A fitted model's guesses for known or invented materials.

Within ML-r²SCAN, neutral V_Ga in gallium phosphide (No. 216) (under gallium-rich conditions) is found to have a formation energy of 4.77 eV.

Within ML-r²SCAN, neutral V_O in SrIr₂O₅ (No. 100) (under oxygen-rich conditions) is found to have a formation energy of 2.60 eV.